A fitted model's guesses for materials that may not exist (not first-principles results)

[ML-r²SCAN] Si6MoCo5 (Fm-3m): Pugh ratio (K/G) = 2.20
[ML-r²SCAN] La2HfN2S2 (I4/mmm): Pugh ratio (K/G) = 1.65